Machine-learning estimates, not calculations

ML-r²SCAN+rVV10 run on chalcopyrite CuInTe₂(110)/orthorhombic Si₂CN₄(100) interface finished: work of separation = 0.51 J/m²
ML-r²SCAN+rVV10 run on monoclinic ZrS₃(001)/cubic CdS(110) interface finished: work of separation = 0.24 J/m²
ML-r²SCAN+rVV10 run on hexagonal Nb₂GaC(0001)/C15 ScNi₂(111) interface finished: work of separation = 4.79 J/m²
ML-r²SCAN+rVV10 run on A15 Nb₃Au(100)/pyrite-type CuS₂(100) interface finished: work of separation = 3.91 J/m²
ML-r²SCAN+rVV10 run on tetragonal WSi₂(101)/rhombohedral RbErS₂(10-14) interface (remark: this method failed a lab check: work of separation) finished: work of separation = 0.78 J/m²
ML-r²SCAN+rVV10 run on hexagonal CdSe(11-20)/orthorhombic K₂PtS₂(001) interface finished: work of separation = 0.29 J/m²
ML-r²SCAN+rVV10 run on cubic GeTe(100)/hexagonal BaAgP(10-10) interface finished: work of separation = 0.72 J/m²
ML-r²SCAN+rVV10 run on Pnma FeB(001) on Cmcm ZrSi(001) finished: work of separation = 2.98 J/m²
ML-r²SCAN+rVV10 run on Tl(0001) on top of B-terminated Ta₂B(001) (remark: this method has passed no lab check, and failed one on pairs that react) finished: work of separation = 1.62 J/m²
ML-r²SCAN+rVV10 run on trigonal GaAsO₄(01-12)/orthorhombic ScAlN₂(110) [wurtzite (10-10)] interface finished: work of separation = 2.08 J/m²
ML-r²SCAN+rVV10 run on hexagonal MnAs(10-10)/cubic ErAuSn(110) interface (remark: this method failed a lab check: work of separation) finished: work of separation = 1.81 J/m²
ML-r²SCAN+rVV10 run on fluorite-type NiSi₂(111)/cubic BAs(111)B interface (remark: this method failed a lab check: work of separation) finished: work of separation = 1.84 J/m²
ML-r²SCAN+rVV10 run on bcc V(100)/orthorhombic SrHfO₃(010) interface (remark: this method failed a lab check: work of separation) finished: work of separation = 2.56 J/m²
ML-r²SCAN+rVV10 run on tetragonal Ti₂N(110)/hexagonal Sm(0001) interface finished: work of separation = 3.01 J/m²
ML-r²SCAN+rVV10 run on α-Li₃N(10-10)/cubic SrZrO₃(100) interface finished: work of separation = 1.85 J/m²
ML-r²SCAN+rVV10 run on I4/mmm SrO2(001) on P2/c InNbO4(010) finished: work of separation = 0.96 J/m²
ML-r²SCAN+rVV10 run on layered LiNbO₂(0001)/rhombohedral CaSnF₆(11-20) interface finished: work of separation = 0.96 J/m²
ML-r²SCAN+rVV10 run on orthorhombic YGe₃(010)/cubic Ca(111) interface finished: work of separation = 2.22 J/m²
ML-r²SCAN+rVV10 run on Fm-3m Al(110) on Pnma LaAsTe(001) (remark: this method failed a lab check: work of separation) finished: work of separation = 0.99 J/m²
ML-r²SCAN+rVV10 run on cubic CoAl(100)/fcc Cu(110) interface finished: work of separation = 4.34 J/m²
ML-r²SCAN+rVV10 run on hexagonal MnBi(10-10)/zinc-blende AlSb(100) interface (remark: this method failed a lab check: work of separation) finished: work of separation = 1.16 J/m²
ML-r²SCAN+rVV10 run on hexagonal YCu₅(10-10)/CsCl-type TbZn(100) interface finished: work of separation = 2.84 J/m²
ML-r²SCAN+rVV10 run on L12 Ni₃Si(111)/rhombohedral Bi₂Te₂S(0001) interface (remark: this method failed a lab check: work of separation) finished: work of separation = 1.06 J/m²
ML-r²SCAN+rVV10 run on Al₃Sc(111) on top of anatase-structured TiO₂(001) (remark: this method failed a lab check: a work of adhesion's change between two substrates) finished: work of separation = 1.57 J/m²